Estimated by a model fitted to DFT

zinc-blende cadmium telluride (F-43m), Sb_Cd–F_Te pair by ML-HSE06 → pairing energy for F_Te⁺¹ + Sb_Cd⁺¹ -> (F_Te–Sb_Cd)⁺² (> 0 is attractive) 0.1 eV
monoclinic HfO2 (P21/c), Mg on Hf's site next to interstitial Fe by ML-predicted HSE06 (remark: shallow levels aren't counted) → (−1/−2) thermodynamic transition level above the valence band edge 4.29 eV
beta-silicon carbide, V_Si–As_Si pair by estimated HSE06 (remark: shallow levels aren't counted) → (0/−1) thermodynamic transition level above the valence band edge 1.95 eV
rhombohedral LAO (R-3c), Se_O–B_Al pair by ML-predicted HSE06 (remark: shallow levels aren't counted) → (+2/0) thermodynamic transition level above the valence band edge 1.52 eV